Estimates, from a fitted model

Columns: ML-estimated high-frequency permittivity; ML-estimated formation enthalpy [eV/at.]
KTl$_4$Se$_3$ (P4/mmm, no. 123): 9, -0.52
P$_{0.9958}$S$_{0.0042}$: 10, -0.03
K$_3$WN$_3$: 3.9, -0.54
TiLaFeO5: 5.3, -3.00
PrGe0.6Sn0.4BO5: 3.4, -2.85
KSc(MoO$_4$)$_2$: 3.3, -2.48
Fe(LaO2)3: 4.2, -3.27
HfP2O6: 2.7, -2.92
SrNb2Co3O9: 4.8, -2.36
Fe$_{0.21}$Mg$_{0.79}$O: 3.4, -2.75
Al$_{0.5}$Cd$_{0.55}$Sb$_{0.45}$Te$_{0.5}$: 9, -0.38
Li$_6$Be$_8$O$_{11}$ (P$\bar{1}$, no. 2): 2.7, -2.71
Ba$_3$CaTm$_6$MnO$_{15}$: 4.1, -3.51
H$_5$NdO$_4$: 3.0, -1.80
Ni3(SbO4)2: 4.1, -1.49
YbI$_{0.6}$Cl$_{0.4}$O: 4.2, -2.95
NaAsGeS4: 5.2, -0.60
Ge$_2$SeSb$_2$O$_4$ (R$\bar{3}$m, no. 166): 8, -1.23
Be$_3$O$_2$: 4.5, -2.22
potassium metatitanate: 3.1, -2.69
Cs$_5$SnAs$_3$: 6.7, -0.57
Cr$_2$FeO$_8$Rb: 4.2, -1.80
Sn$_2$Si$_{0.1}$Sb$_{1.9}$Te$_4$Se: 35, -0.26
aluminum monoselenide: 6.3, -0.98
LaTeSbS$_2$: 12, -1.26
Tb$_2$Zr$_2$O$_7$: 4.3, -3.84
SrCd$_2$Bi$_3$As$_5$: 19, -0.25
KSb(CN)$_2$: 3.2, 0.04
CsCaSb: 5.9, -0.95
O7 Sn1 Tb4: 4.3, -3.41
Al0.1Ga0.9Cl3: 2.7, -1.43
KAlTe2: 5.6, -0.96